* Cu2GeSe3(010) [Cc]/W(110) [Im-3m]: ML-r²SCAN+rVV10 (remark: this method failed a lab check) W_sep 2.9 J m⁻²
* P6422 TaSi2(0001) on Fm-3m SrO(100): ML-r²SCAN+rVV10 (remark: this method failed a lab check) W_sep 1.2 J m⁻²
* CoSn(20-21) [P6/mmm]/CaSnO3(01-12) [R-3], lattice match 2: ML-r²SCAN+rVV10 (remark: this method failed a lab check) W_sep 1.3 J m⁻²
* In(001) [I4/mmm]/ThOTe(001) [P4/nmm]: ML-r²SCAN+rVV10 (remark: this method failed a lab check) W_sep 0.4 J m⁻²
* NbSi2(0001) [P6_222]/HfO2(001) [P4_2/nmc], lattice match 2: ML-r²SCAN+rVV10 (remark: this method failed a lab check) W_sep 1.5 J m⁻²
* CdSe(110) [F-43m]/MgO2H2(0001) [P-3m1]: ML-r²SCAN+rVV10 (remark: this method failed a lab check) W_sep 0.2 J m⁻²
* P6/mmm LaCu2(10-10) on Fm-3m TiN(100): ML-r²SCAN+rVV10 (remark: this method failed a lab check) W_sep 2.0 J m⁻²
* P4/mmm TiAl(001) on I-42m Cu2WS4(001): ML-r²SCAN+rVV10 (remark: this method failed a lab check) W_sep 2.9 J m⁻²